Estimates for ideal, clean interfaces

compound & method & remark & interfacial work of separation [J m⁻²] \\
\hline
Cmcm HfSi$_2$(021) on top of Fm$\bar{3}$m ThN(100) & ML-r2SCAN+rVV10 & - & 2.04 \\
Cu$_3$Au(111) on Ta$_2$Si(101) (CuAl2 type) & ML-r2SCAN+rVV10 & this method has passed no lab check, and failed one on pairs that react & 3.54 \\